{"compound": "C20H23N3Te6Se2", "space_group": "P1, no. 1", "method": "ML-r²SCAN + SOC", "r2SCAN band gap with spin-orbit coupling [eV]": 1.25}
{"compound": "FrTl2Br3", "space_group": "I4/mmm", "method": "ML-r²SCAN+rVV10", "predicted fundamental gap including spin–orbit effects [eV]": 2.82}